1. AcH$_{2}$Br (P$\bar{3}$m1), point defect Se$_{\mathrm{Br}}$: an ML model of the study of a defect (r2SCAN+rVV10, against HSE06's band edges) (remark: further charges may be stable) energy of formation of the defect with the Fermi energy at the gap centre, in the growth limit that favours it 2.49 eV
2. Ag$_{2}$ZnSiTe$_{4}$ (I$\bar{4}$): ML-r2SCAN+rVV10 isotopically pure average lattice thermal conductivity at 300 K (r2SCAN, BTE) 1.09 W/(m K)
3. BaAl$_{5}$Ir$_{2}$(011) surface (Immm): ML-r2SCAN work function φ 2.63 eV
4. amorphous ZrCaIr (atomic ratio Zr:Ca:Ir = 42:37:21): ML-r2SCAN (remark: a learned potential made the glass; the modulus is about 15% above a fully relaxed glass's) Young's modulus of elasticity 40.8 GPa
5. Zn$_{7}$CdFe$_{4}$(PO$_{4}$)$_{8}$ (P1): ML-r2SCAN+U predicted band-gap energy 2.46 eV
6. cubic SrO(100) on a rhombohedral LaAlO$_{3}$(10$\bar{1}$4) substrate: ML-r2SCAN+rVV10 (remark: this method failed a lab check) work of separation W$_{sep}$ 0.77 J/m^2
7. Mg$_{3}$As(221) surface (Pm$\bar{3}$n): ML-r2SCAN work function φ 3.42 eV
8. amorphous GeSbSe (atomic ratio Ge:Sb:Se = 21:44:35): ML-r2SCAN+rVV10 (remark: a learned potential made the glass) E$_{form}$ -0.03 eV/atom
9. GaAlP2S8 (P222): ML-r2SCAN+rVV10 isotopically pure average lattice thermal conductivity at 300 K (r2SCAN, BTE) 2.18 W/(m K)
10. TiMoB2 (Pmc21), (110) surface: ML-r2SCAN work function φ 4.13 eV
11. W3Te2Se4 (P-6m2), Nb on W's site: ML-r2SCAN+rVV10 with HSE06 band edges (remark: further charges may be stable) (0/1−) defect level above the top of the valence band 0.10 eV
12. cubic CoGa(110) on top of orthorhombic BaSiN$_{2}$(010): ML-r2SCAN+rVV10 with HSE06 band edges (remark: this method failed a lab check) Schottky barrier to the conduction band 3.77 eV
13. double-layer V$_{2}$NiS$_{6}$: ML-r2SCAN+rVV10 (remark: this method failed a lab check) ideal work of separation 0.356 J/m^2
14. wolframite InNbO$_{4}$(110) on top of cubic AlAs(100): ML-r2SCAN+rVV10 with HSE06 band edges hole barrier from InNbO$_{4}$ into AlAs -3.27 eV
15. amorphous Zr38Fe37Sr13Ge12 oxide: ML-r2SCAN+rVV10 (remark: a learned potential made the glass) E$_{form}$ -2.90 eV/atom
16. Sr$_{2}$Pt$_{3}$ (R$\bar{3}$m): ML-r2SCAN rigidity modulus 31.3 GPa
17. RaPa$_{4}$PbO$_{12}$ (I$\bar{4}$2d): ML-PBEsol+U clamped-ion dielectric permittivity ε(∞) 5.72
18. B20 PdGa(110) on an orthorhombic PdGe(011) substrate: ML-r2SCAN+rVV10 (remark: this method failed a lab check) work of separation W$_{sep}$ 2.35 J/m^2
19. TaNiIr2 (P4/mmm), neutral Ni vacancy, Ni-rich: ML-r2SCAN E$_{form}$ 2.16 eV
20. CaHf$_{2}$Zr$_{2}$N$_{5}$(10$\bar{1}$7) surface (R3m): ML-r2SCAN specific surface energy 1.71 J/m^2
21. amorphous Hf70Ni30 oxynitride with 42% N: ML-r2SCAN+rVV10 (remark: a learned potential made the glass) Young's modulus of elasticity 152 GPa
22. In$_{9}$SiGe$_{2}$Se$_{4}$S$_{8}$ (Cmc2$_{1}$): ML-r2SCAN+rVV10 ΔE$_{f}$ -0.56 eV/atom
23. non-crystalline Si-Al-Zr-O-N (cation ratio Si:Al:Zr = 38:37:25, N/(N+O) = 0.23): ML-r2SCAN+rVV10 (remark: a learned potential made the glass) Young's modulus of elasticity 134 GPa
24. SrAg$_{2}$Ta$_{2}$O$_{7}$ (I4/mmm): ML-r2SCAN m$_{h}$* 2.59 m_0
25. HfGeO4 (I41/amd), interstitial Hf: ML-HSE06 (remark: further charges may be stable) (1+/0) defect level above the top of the valence band 4.43 eV
26. ZrTi2Zn2C4N4 (P4/nmm): ML-PBEsol room-temperature resistivity 34.1 μΩ-cm
27. CsAg(NO$_{3}$)$_{2}$ (C2/m): ML-r2SCAN bulk modulus K 21.6 GPa
28. Mn$_{3}$RhSb$_{4}$ (P$\bar{3}$m1): ML-r2SCAN rigidity modulus 37.6 GPa
29. In0.1875Ga0.8125As0.6875Sb0.3125/GaAs0.75Sb0.25 on InP(001): ML-HSE06 + SOC (remark: this method failed a lab check) hole barrier from In$_{0.1875}$Ga$_{0.8125}$As$_{0.6875}$Sb$_{0.3125}$ into GaAs$_{0.75}$Sb$_{0.25}$ 0.00 eV
30. Nb2Zn6CrAu3 (P1): ML-r2SCAN ΔE$_{f}$ -0.12 eV/atom
31. La$_{2}$O$_{3}$(0001)/Rh(111) interface: ML-r2SCAN+rVV10 with HSE06 band edges Schottky barrier to the conduction band 2.63 eV
32. SePd$_{3}$Pt$_{12}$ (P4/mmm): ML-r2SCAN Drude plasma frequency 4.40 eV